* Nd2SiS in Ama2, no. 40: ML-r2SCAN+rVV10 bulk modulus divided by modulus of rigidity 1.7
* Cu3Au(111) on top of Sc2O3(110): ML-r2SCAN+rVV10 (remark: this method failed a lab check) angle of contact 112 °
* Ca2LuSbO6 in Pc, no. 7: ML-r²SCAN average volume per atom 13 Å3/atom
* Eu2GeOsO8 in C2, no. 5: ML-r²SCAN elastic tensor component C13 94 GPa